Formula, Symmetry, Theory, Elastic constant (C66) [GPa]
triclinic Ni2CoTe3(AsO4)6, No. 1, ML-r²SCAN+U, 32.9
triclinic C12H12InIN8Ca, No. 2, ML-r²SCAN+rVV10, 5.8
orthorhombic LaSc2Pt, No. 59, ML-r2SCAN, 30.0
tetragonal Ti4VGe3, No. 140, ML-r2SCAN, 111.4
Rh9Ge2Au, I422, ML-r2SCAN, 117.7
Hf3Mn2Mg, P4/mmm, ML-r2SCAN, 60.3
ZrTe2O8, C2/c, ML-r2SCAN, 60.1
MgPd2Zn5, Immm, ML-r2SCAN, 46.2
triclinic Mg3Ti2VN6, No. 2, ML-r2SCAN, 168.4
tetragonal ordered HfZn0.5Mg1.5, No. 99, ML-r2SCAN, 37.4
tetragonal La12Al9Zn3Sn8Ir4, No. 139, ML-r2SCAN, 50.9
AlPt2C2N, Pmc21, ML-r2SCAN, 87.6